Surrogate-model predictions for real and hypothetical materials (not simulated directly).

With ML-r²SCAN, we obtain for a neutral Ta vacancy in TaSn2 [Cmcm] (Ta-rich) a formation energy of 1.26 eV.
With ML-r²SCAN, we obtain for Nd$_3$AuGeS$_7$ [P1] a static dielectric constant of 15.6.